# Neural-network predictions (not first-principles results)

formula; symmetry; method; remark; predicted bandgap [eV]
Cs2Zn3Te4; Ibam; ML-HSE06 hybrid DFT; -; 2.70
LaY4S5; No. 93; ML-HSE06 hybrid DFT; -; 0.00
SrY2Se4; No. 62; ML-G0W0 with spin-orbit coupling; -; 2.76
PbBiO2Cl; I4mm; ML-HSE06+D3; -; 2.77
K8ZnMn2O3F8; No. 156; ML-HSE06 hybrid DFT; -; 2.96
YCu2GeAu9; No. 51; ML-HSE06 hybrid DFT; -; 0.00
In5GaRh6O18; No. 162; ML-HSE06 hybrid DFT; -; 2.35
Y4Ni3Rh2F24; No. 123; ML-HSE06 hybrid DFT; -; 3.60
Ac2Mn2AsPtO12; P-1; ML-HSE06 hybrid DFT; -; 2.07
Ca2BeZn9Se4S8; R3m; ML-GW (G0W0@r²SCAN); -; 3.22
Ba2SrP2O8; No. 63; ML-DD-r²SCANH; -; 8.88
IrSe2; No. 42; ML-HSE06 hybrid DFT; -; 0.00
ordered Mg0.8Cd0.2S; No. 87; ML-HSE06 hybrid DFT; -; 2.78
C13H17NO3S3; No. 8; ML-HSE06 hybrid DFT; -; 3.92
Ba2CdSbO6; Fm-3m; ML-HSE06 hybrid DFT; -; 0.00
In3PrTe2; No. 139; ML-HSE06 hybrid DFT; 4f levels left out; 0.00
CeIn20Bi7Te4; No. 156; ML-HSE06 hybrid DFT; -; 0.00
Zn4TeSe2S; P-42c; ML-HSE06 hybrid DFT; -; 2.15
Sc2(SeO3)3·3H2O; No. 161; ML-HSE06 hybrid DFT; -; 6.21
Zr3TaN4; No. 123; ML-HSE06 hybrid DFT; -; 0.00
BaCo2GeO6; No. 4; ML-HSE06 hybrid DFT; -; 3.44
Dy3SbTe; No. 160; ML-HSE06 hybrid DFT; 4f levels left out; 0.00
TiZn6HgMo3O18; No. 1; ML-DD-r²SCANH; -; 5.16
Hg2CdTe3; No. 44; ML-HSE06 hybrid DFT; -; 0.39
BaCoGeO4; P63; ML-HSE06 hybrid DFT; -; 3.78
In19Ag9Te3Se24; No. 11; ML-HSE06 hybrid DFT; -; 0.68
LiBaZnInF6; No. 90; ML-HSE06 hybrid DFT; -; 4.59
MgCo2O4; Pnma; ML-HSE06 hybrid DFT; -; 3.70
InAl2GeO6; No. 148; ML-HSE06 hybrid DFT; -; 2.85
Rb2ScNp3Se12; No. 12; ML-HSE06 hybrid DFT; -; 0.73
C10H10Cl4MnLi2; No. 15; ML-HSE06 hybrid DFT; -; 4.55
LiBaAgSiS4; No. 82; ML-G0W0 with spin-orbit coupling; -; 3.41